ML-r2SCAN+rVV10 gives Cu2BeBS4 [I-42m] a bulk modulus of 108 GPa.

ML-r2SCAN predicts that CuMnBe [Ima2] has a bulk modulus of 125 GPa.

ML-r2SCAN predicts that Ag2ZnCSe3Te [Cm, #8] has a bulk modulus of 46.7 GPa.

ML-r2SCAN gives Cu2NiO3 [Ibam] a bulk modulus of 155 GPa.

ML-r2SCAN+rVV10 predicts that Ag2SiTeSe2 [Imm2, #44] has a bulk modulus of 52 GPa.

ML-r2SCAN gives Gd6Ta3Ti3Co9Rh [P4mm, #99] a bulk modulus of 109 GPa.

ML-r2SCAN gives NiPtF6 (nickel platinum fluoride) [P-31c, #163] a bulk modulus of 61 GPa.

ML-r2SCAN predicts that Zn3Ge2Pb5Br12F18 [Fm-3m, #225] has a bulk modulus of 38.7 GPa.

ML-r2SCAN gives Ba6Cd2Mo2WO17 [Fm-3m, #225] a bulk modulus of 128 GPa.

ML-r2SCAN+U predicts that BaSrNp2Fe2O10 [C2/c, #15] has a bulk modulus of 133 GPa.

ML-r2SCAN+rVV10 gives RaZn3O4 (radium zinc oxide) [P2/c, #13] a bulk modulus of 102 GPa.

ML-r2SCAN predicts that SnRuF5 (tin ruthenium fluoride) [P21/c, #14] has a bulk modulus of 27.9 GPa.